# Properties predicted by machine learning for materials that may not exist

[ML-r2SCAN] platinum digermanide/4H-SiC(0001) Schottky contact: interfacial energy σ = 1.35 J m⁻²
[ML-r2SCAN] lanthanum monoselenide/aluminum antimonide (110) Schottky contact: interfacial energy σ = 0.32 J m⁻²